# Machine-learning estimates for known or invented materials (not first-principles results)

[ML-r²SCAN] PbSbS (001) surface (space group Pnma, No. 62): direction-averaged surface stress (tensile positive) = 0.2 N/m
[ML-r²SCAN] Sc2Ge5 (space group Cmmm), (111) surface: direction-averaged surface stress (tensile positive) = 1.2 N/m
[ML-r²SCAN] Na5PO5 (102) surface (space group Pbcm, No. 57): direction-averaged surface stress (tensile positive) = 0.1 N/m
[ML-r²SCAN] Sr2BaReO6 (space group C2/m), (10-1) surface: direction-averaged surface stress (tensile positive) = 0.5 N/m
[ML-r²SCAN] DyBi2O4I (space group P4/mmm), (102) surface: direction-averaged surface stress (tensile positive) = 0.9 N/m
[ML-r²SCAN] trigonal holmium trihydride (10-11) surface: direction-averaged surface stress (tensile positive) = 1.0 N/m
[ML-r²SCAN] MgCdO2 (space group I-42d), (101) surface: direction-averaged surface stress (tensile positive) = -0.1 N/m
[ML-r²SCAN] Zn2PN3 (space group Cmc21), (110) surface: direction-averaged surface stress (tensile positive) = -0.8 N/m
[ML-r²SCAN] Rh3PmC (110) surface (space group Pm-3m, No. 221): direction-averaged surface stress (tensile positive) = 2.2 N/m
[ML-r²SCAN] Pa2O4F (001) surface (space group Pbca, No. 61): direction-averaged surface stress (tensile positive) = 0.6 N/m
[ML-r2SCAN+rVV10] Ba3Ga2As4 (space group C2/c), (110) surface: direction-averaged surface stress (tensile positive) = 0.5 N/m
[ML-r²SCAN] Y3CoW3 (001) surface (space group Cmcm, No. 63): direction-averaged surface stress (tensile positive) = 1.6 N/m
[ML-r²SCAN] AuCoV4C2 (11-20) surface (space group P-6m2, No. 187): direction-averaged surface stress (tensile positive) = 1.8 N/m
[ML-r²SCAN] La2ScGa5IrRh (space group P63/mmc), (10-11) surface: direction-averaged surface stress (tensile positive) = 1.3 N/m
[ML-r²SCAN] PdBr2 (space group Pa-3), (111) surface: direction-averaged surface stress (tensile positive) = 0.6 N/m
[ML-r²SCAN] Sr3Y(BO3)3 (space group R-3), (10-11) surface: direction-averaged surface stress (tensile positive) = -0.2 N/m
[ML-r²SCAN] Ga5Ni2Y4 (110) surface (space group P2/m, No. 10): direction-averaged surface stress (tensile positive) = 0.7 N/m
[ML-r²SCAN] Sr2Cu(TaO4)2 (space group C2/m), (001) surface: direction-averaged surface stress (tensile positive) = 0.7 N/m
[ML-r²SCAN] CdPt2Rh2 (001) surface (space group Immm, No. 71): direction-averaged surface stress (tensile positive) = 2.1 N/m
[ML-r²SCAN] Ta5Y6C11 (02-21) surface (space group R-3m, No. 166): direction-averaged surface stress (tensile positive) = 1.6 N/m
[ML-r²SCAN] GaNi3Fe4 (001) surface (space group P4/mmm, No. 123): direction-averaged surface stress (tensile positive) = 1.9 N/m
[ML-r²SCAN] Mn5Ir2 (0001) surface (space group P6_3/mmc, No. 194): direction-averaged surface stress (tensile positive) = 1.1 N/m
[ML-r²SCAN] GaCa3N3 (001) surface (space group Cmcm, No. 63): direction-averaged surface stress (tensile positive) = 1.4 N/m
[ML-r²SCAN] Ac2PbCaO6 (11-1) surface (space group P2_1/c, No. 14): direction-averaged surface stress (tensile positive) = 0.8 N/m
[ML-r²SCAN] Ru10Si (51-1) surface (space group C2/m, No. 12): direction-averaged surface stress (tensile positive) = 3.5 N/m
[ML-r²SCAN] Co2Fe8Si (01-15) surface (space group C2/m, No. 12): direction-averaged surface stress (tensile positive) = 2.2 N/m
[ML-r²SCAN] YIr3 (space group R-3m), (01-12) surface: direction-averaged surface stress (tensile positive) = 2.8 N/m
[ML-r²SCAN] Y2SiO5 (yttrium orthosilicate) (space group Cmcm, No. 63), (100) slab: direction-averaged surface stress (tensile positive) = 1.7 N/m
[ML-r²SCAN] MgPd2Sn (space group Fm-3m), (210) surface: direction-averaged surface stress (tensile positive) = 1.4 N/m
[ML-r²SCAN] SrCrO4 (strontium chromate) (space group I4_1/amd, No. 141), (100) slab: direction-averaged surface stress (tensile positive) = 0.6 N/m
[ML-r²SCAN] BaPtO3 (space group C2/m), (40-1) surface: direction-averaged surface stress (tensile positive) = 0.4 N/m
[ML-r²SCAN] Pd3Mg2Ca (110) surface (space group P4/mmm, No. 123): direction-averaged surface stress (tensile positive) = 1.2 N/m